These calculated values have been blurred a little, so none is exact

## monoclinic ZrO2, substitutional Ge on the Zr sublattice paired with substitutional La on the Zr sublattice
approximate HSE06 results
E_B (neutral): 1.05 eV